Values estimated by a neural network for real and hypothetical materials (not first-principles results):

Formula  Functional  Remark  Work of separation per unit area [J/m²]
P63/mcm Ti5Si3(10-10) on Cmcm BaPdS2(110)  ML-r2SCAN+rVV10  this method failed a lab check  3.20
Ag3Sn(001) (Pmmn)/SiTe2(10-10) (P-3m1)  ML-r2SCAN+rVV10  this method failed a lab check  0.81
LiTl(111) (Pm-3m)/Ga2O3(0001) (R-3c)  ML-r2SCAN+rVV10  this method failed a lab check  1.91
LiPb(10-11) (R-3m)/TiAl3(101) (I4/mmm)  ML-r2SCAN+rVV10  this method failed a lab check  1.86